Approximate values: calculated results with some random noise added.

The approximate r²SCAN prediction for the energy of segregation to the interface from within GaN of B in place of Al or Ga at the interface of Al0.25Ga0.75N on GaN(0001) (0.71×10¹⁴ per cm²) is 0.02 eV.
When F_i at the In<sub>0.5</sub>Ga<sub>0.5</sub>As/InP(001) heterointerface (areal density 1.43 × 10¹⁴ cm⁻²) is treated with approximate HSE06, the energy of segregation to the interface from within InP is about -0.17 eV.
Based on approximate HSE06, the E<sub>seg</sub> (from bulk Si) for Be_Ge or Be_Si at the interface between Si and the Si<sub>0.75</sub>Ge<sub>0.25</sub>(001) substrate (areal density 1.66 × 10¹⁴ cm⁻²) (remark: the alloy is an ordered stand-in) is estimated at -0.30 eV.
The approximate r²SCAN functional places the E<sub>seg</sub> (from bulk Ge) for the Ge/Si(110) heterojunction with F incorporated interstitially at the interface (areal density 1.59 × 10¹⁴ cm⁻²) at about 0.1 eV.
In approximate r²SCAN, the energy of segregation to the interface from within In<sub>0.5</sub>Ga<sub>0.5</sub>As associated with Sn in place of Ga or In at the interface of In0.5Ga0.5As on InP(001) (1.43×10¹⁴ per cm²) is about 0.1 eV.
With the approximate r²SCAN functional, the energy of segregation to the interface from within Si<sub>0.75</sub>Ge<sub>0.25</sub> for Pb_Ge or Pb_Si at the interface between Si and the Si<sub>0.75</sub>Ge<sub>0.25</sub>(001) substrate (areal density 1.66 × 10¹⁴ cm⁻²) (remark: the alloy is an ordered stand-in) works out to 0.0 eV.
For Sb in place of N at the interface of AlN on GaN(0001) (0.71×10¹⁴ per cm²), the approximate r²SCAN energy of segregation to the interface from within AlN is about -1.83 eV.
This section concerns zinc substituted for germanium or silicon at the interface of Si<sub>0.5</sub>Ge<sub>0.5</sub> grown on Si(001) (areal density 0.84 × 10¹⁴ cm⁻²) (remark: the alloy is an ordered stand-in), whose E<sub>seg</sub> (from bulk Si) in approximate r²SCAN is -0.46 eV.
